Approximate values from a learned model for real and hypothetical materials (not first-principles results)

compound, symmetry, case, functional, remark, result
BaSrZn2O2Se2, P3m1, "K-for-Ba substitution, in the growth that favours it most", ML-r2SCAN with HSE06 band edges, further charges may be stable, midgap formation energy 0.35 eV
hafnium palladium ruthenium germanide (Hf7Pd8RuGe8), F-43m, "neutral Hf vacancy, Hf-rich", ML-r2SCAN meta-GGA, -, energy of formation 3.40 eV
lead zirconium titanium oxide (Pb4Zr3TiO12), I4mm, interstitial H atom, "an ML model of the study of a defect (r2SCAN, against HSE06's band edges)", further charges may be stable, E_f(defect) at EF = (EV + EC)/2 for the most favorable chemical potentials 0.42 eV
sodium tin telluride (Na4SnTe4), P-42_1c, -, ML-r2SCAN meta-GGA, -, formation energy per atom -0.84 eV per atom
Ge/a-La0.9Y0.1O1.5 interface, -, -, ML-r2SCAN with hybrid band edges, a learned potential made the glass; this method failed a lab check, conduction band offset ΔEc (positive if lower in Ge) 2.72 eV
NaNiIn, P-62m, -, ML-r2SCAN meta-GGA, -, plasma frequency 4.33 eV
amorphous Si0.8Er0.2N1.27 on 4H-SiC, -, -, ML-r2SCAN with hybrid band edges, a learned potential made the glass; this method failed a lab check; 4f levels left out, conduction band offset ΔEc (positive if lower in 4H-SiC) 1.03 eV
Cs2Ga2O(PO4)2, P-1, at 300 K, ML-r2SCAN meta-GGA, -, κL (isotopically pure) 0.89 W/m·K
Cd(10-10) contact to 1L α-In2Se3 (octahedral In down), -, -, ML-r2SCAN+rVV10 with HSE06 band edges, this method failed a lab check, n-type SBH -0.53 eV
lanthanum manganese indium oxide (LaMnInO5), Pbam, -, ML-r2SCAN+U, -, modulus of rigidity 70 GPa
K2Th(AsO4)2, P2_1/c, -, ML-r2SCAN meta-GGA, -, modulus of rigidity 25.7 GPa
NaIn(CO3)2, R-3, -, ML-r2SCAN meta-GGA, -, electronic dielectric constant 2.73